Calculated results with some random noise added

approximate HSE06 gives Sc on Hf's site next to Y on Hf's site in monoclinic HfO2 (P21/c) a binding energy Eb (Sc_Hf⁻ + Y_Hf⁻ → (Sc_Hf-Y_Hf)²⁻, isolated defects minus complex) of -0.13 eV.